HfIr3(100) [Pm-3m]/PdS2(001) [Pbca] Schottky contact / ML-r²SCAN+rVV10 with HSE06 band edges (remark: this method failed a lab check) / electron injection barrier 0.33 eV
BiAgCu2Al4O12 in P1 / ML-r2SCAN / estimated Eg 0.36 eV
Cu2WS4(001) [I-42m]/Bi2GeO5(100) [Cmc21] heterostructure, fit 2 / ML-r²SCAN+rVV10 with HSE06 band edges / barrier height for holes going from Cu2WS4 to Bi2GeO5 1.34 eV
W5SbO20N in Cm / ML-r²SCAN+U / electron band mass 1.14 m_e